Estimated by a model fitted to DFT

* monoclinic HfO2 (P21/c), single Cu atom replacing Hf as a nearest neighbour of the Mg_Hf substitutional defect: ML-predicted HSE06 charge-conserving binding energy for Cu_Hf(-2) + Mg_Hf(-2) → Cu_Hf–Mg_Hf(-4) -0.37 eV